Surrogate-model predictions (not simulated directly):

With ML-r2SCAN+rVV10, we obtain for the SrCaSi (100) [Pnma]/InSb (111)A [F-43m] interface an interfacial dipole energy of -1.98 eV.
With ML-r2SCAN+rVV10, we obtain for the W (100) [Im-3m]/NaCl (100) [Fm-3m] interface an interfacial dipole energy of 2.18 eV.
With ML-r2SCAN+rVV10, we obtain for the Al (110) [Fm-3m]/Ba<sub>3</sub>V<sub>2</sub>O<sub>8</sub> (01-12) [R-3m] interface an interfacial dipole energy of 1.93 eV.
With ML-r2SCAN+rVV10, we obtain for the HgI<sub>2</sub> (001) [P4<sub>2</sub>/nmc]/AgInO<sub>2</sub> (01-12) [R-3m] interface an interfacial dipole energy of -0.35 eV.